Surrogate-model predictions

Ti(0001) on a γ-LiAlO2-structured LiAlO2(100) substrate was studied in surrogate r2SCAN+rVV10 (remark: this method failed a lab check: a work of adhesion's change between two substrates), where its work of separation W_sep equals 1.28 J/m2. Within surrogate r2SCAN+rVV10, FePd(101) [P4/mmm] grown on GaN(10-10) [P63mc] (remark: this method failed a lab check: work of separation) is found to have a work of separation W_sep of 2.18 J/m2. TmMg(110) [Pm-3m] grown on FeSi(110) [P213] was studied in surrogate r2SCAN+rVV10 (remark: this method failed a lab check: work of separation), where its work of separation W_sep equals 3.36 J/m2. Within surrogate r2SCAN+rVV10, Fm-3m Pd(111) on Pm-3m Ti3InN(110) is found to have a work of separation W_sep of 5.12 J/m2. PrPt2(110) [Fd-3m] grown on ZrW2(110) [Fd-3m] was studied in surrogate r2SCAN+rVV10, where its work of separation W_sep equals 4.9 J/m2. I4/mmm MoSi2(110) on Fm-3m VH2(111) was studied in surrogate r2SCAN+rVV10, where its work of separation W_sep equals 2.68 J/m2. P63/mmc Mg(10-11) on P4/mmm NbIr(101) was studied in surrogate r2SCAN+rVV10, where its work of separation W_sep equals 2.71 J/m2. Within surrogate r2SCAN+rVV10, P6/mmm La10Si8O3(10-10) on Fm-3m Th(100) is found to have a work of separation W_sep of 1.94 J/m2. Within surrogate r2SCAN+rVV10, HoHg(111) [Pm-3m] grown on AlSb(111)A [F-43m] (remark: this method failed a lab check: work of separation) is found to have a work of separation W_sep of 2.13 J/m2. Within surrogate r2SCAN+rVV10, Nb(100) [Im-3m] grown on Ba2ZnSb2(010) [Ibam] (remark: this method failed a lab check: work of separation) is found to have a work of separation W_sep of 1.24 J/m2. Pd5B2(100) [C2/c] grown on PdHg(110) [P4/mmm] was studied in surrogate r2SCAN+rVV10, where its work of separation W_sep equals 2.52 J/m2. GaN(110) [F-43m] grown on CaI2(0001) [P-3m1] was studied in surrogate r2SCAN+rVV10, where its work of separation W_sep equals 0.24 J/m2.